{"compound": "Ca₂BiVO₆", "space_group": "Cmc2₁", "system": "substitutional Co on the O site, growth conditions giving the lowest defect formation energy", "method": "ML-r²SCAN with HSE06 band edges", "remark": "further charges may be stable", "defect formation energy of the 0 charge state for E_F at the valence band edge [eV]": 2.6}
{"compound": "ordered TiGe₀.₅Si₀.₅", "space_group": "Amm2", "method": "ML-DFT-r2SCAN", "visible light transmittance of a 10 nm film [%]": 27}
{"compound": "SnVF₆", "space_group": "P6₃/mmc", "method": "ML-r²SCAN+U", "DOS effective mass m_d* of the conduction band [mₑ]": 0.7}
{"compound": "SiAsSe₂", "space_group": "R-3m", "method": "ML-DFT-r2SCAN", "optical reflectivity R at 550 nm [%]": 49}